Surrogate-model predictions

Task: estimate the ML-estimated r²SCAN+rVV10 result for the TaB2(10-12)/Ni3Si(100) interface.
Answer: work of separation W_sep 5 J/m²

Task: estimate the ML-estimated r²SCAN+rVV10 result for the WSi2(110)/ZrH2(101) interface.
Answer: work of separation W_sep 2.9 J/m²

Task: estimate the ML-estimated r²SCAN+rVV10 result for the Ti2GaN(0001)/Al4C3(0001) interface (remark: this method failed a lab check: work of separation).
Answer: work of separation W_sep 2.5 J/m²

Q: What does ML-estimated r²SCAN+rVV10 give for the Cu2CdGeTe4(001)/LiAlGe(110) interface?
A: The work of separation W_sep is 0.8 J/m².

Task: estimate the ML-estimated r²SCAN+rVV10 result for the Ir4Si5(001)/Ir(110) interface.
Answer: work of separation W_sep 5.2 J/m²

Q: What does ML-estimated r²SCAN+rVV10 give for I4/m Nb4N5(001) on P42/mnm MnF2(110) (remark: this method failed a lab check: work of separation)?
A: The work of separation W_sep is 1.4 J/m².

Q: What does ML-estimated r²SCAN+rVV10 give for the V(100)/Hf2Si(101) interface?
A: The work of separation W_sep is 3.7 J/m².

Q: What does ML-estimated r²SCAN+rVV10 give for the TiRu(110)/Mo3Te4(10-11) interface?
A: The work of separation W_sep is 2.1 J/m².

Task: estimate the ML-estimated r²SCAN+rVV10 result for Pa-3 SrN2O6(100) on Fm-3m NaCl(100).
Answer: work of separation W_sep 0.2 J/m²

Q: What does ML-estimated r²SCAN+rVV10 give for the CoPt(001)/CaF2(110) interface (remark: this method failed a lab check: work of separation)?
A: The work of separation W_sep is 0.7 J/m².

Task: estimate the ML-estimated r²SCAN+rVV10 result for the MgAl2O4(100)/Cs2Se3(010) interface.
Answer: work of separation W_sep 0.6 J/m²

Task: estimate the ML-estimated r²SCAN+rVV10 result for the Li2ZrF6(10-10)/Si2N2O(010) interface.
Answer: work of separation W_sep 1.4 J/m²

Q: What does ML-estimated r²SCAN+rVV10 give for the NbB(010)/PrH2(111) interface?
A: The work of separation W_sep is 2.6 J/m².

Task: estimate the ML-estimated r²SCAN+rVV10 result for the LaRh(001)/MgAl2O4(100) interface (remark: this method failed a lab check: work of separation).
Answer: work of separation W_sep 2.5 J/m²

Task: estimate the ML-estimated r²SCAN+rVV10 result for the Co2FeSi(111)/NiAl(110) interface.
Answer: work of separation W_sep 3.8 J/m²

Q: What does ML-estimated r²SCAN+rVV10 give for the HfTe3(001)/HfC(100) interface?
A: The work of separation W_sep is 0.7 J/m².